Rough figures, taken from calculations and perturbed at random

C on O's site next to Lu on Hf's site in monoclinic HfO2 in P21/c was studied in approximate HSE06, where its binding energy Eb (positive = bound) for C_O (q = -2) + Lu_Hf (q = -1) ⇌ (C_O–Lu_Hf) (q = -3) equals -1.13 eV.
Within approximate HSE06, a defect pair of S replacing O and Hf replacing Si in α-quartz SiO2 in P3_221, No. 154 (remark: some electrons of Hf_Si–S_O(-2) may be the host's own; the host may rearrange around Hf_Si–S_O(-2)) is found to have a binding energy Eb (positive = bound) for Hf_Si (q = -1) + S_O (q = 0) + e⁻ ⇌ (Hf_Si–S_O) (q = -2) of 1.37 eV.
N on O's site next to N on O's site in hexagonal La2O3 in P-3m1 was studied in approximate HSE06 (remark: a level of N_O–N_O may be missing), where its binding energy Eb (positive = bound) for EF at midgap equals 1.23 eV.
A defect pair of a H interstitial and a vacancy in diamond (C) was studied in approximate HSE06, where its binding energy Eb (positive = bound) for neutral defects equals 6.31 eV.
A defect pair of Ta replacing Hf and La replacing Hf in monoclinic Hf1 O4 Zr1 in Pc, No. 7 (an ordered alloy) was studied in approximate HSE06 (remark: some electrons of La_Hf–Ta_Hf(-3) may be the host's own), where its binding energy Eb (positive = bound) for La_Hf (q = -1) + Ta_Hf (q = -2) ⇌ (La_Hf–Ta_Hf) (q = -3) equals 0.13 eV.
Within approximate HSE06, a defect pair of Ge replacing Zr and Ca replacing Zr in monoclinic ZrO2 is found to have a binding energy Eb (positive = bound) for Ca_Zr (q = -2) + Ge_Zr (q = 0) ⇌ (Ca_Zr–Ge_Zr) (q = -2) of 0.85 eV.
A defect pair of an O interstitial and In at a substitutional site in diamond cubic Si in Fd-3m, No. 227 was studied in approximate HSE06, where its binding energy Eb (positive = bound) for In_Si (q = 0) + O_i (q = 0) + h⁺ ⇌ (In_Si–O_i) (q = +1) equals -0.3 eV.
Within approximate HSE06, Ti on Mg's site next to a vacancy of O in MgO in Fm-3m is found to have a binding energy Eb (positive = bound) for Ti_Mg (q = +1) + Va_O (q = 0) ⇌ (Ti_Mg–Va_O) (q = +1) of 0.58 eV.